According to ML-r²SCAN with HSE06 band edges, Zn incorporated on the Mg sublattice (Zn_Mg) in cubic Mg3P2 (remark: further charges may be stable) has a (1+/0) defect level above the top of the valence band of 0.0 eV.

At the ML-r²SCAN with HSE06 band edges level, Cl incorporated on the O sublattice (Cl_O) in K4SnO4 [No. 2] (remark: further charges may be stable) shows a (1+/0) defect level above the top of the valence band of 3.1 eV.